Estimates for ideal, clean interfaces

According to ML-predicted r2SCAN+rVV10, orthorhombic perovskite NaMgF$_3$ (001)/orthorhombic Gd$_3$NbO$_7$ (100) has a work of separation (WoS) of 1.5 J m⁻².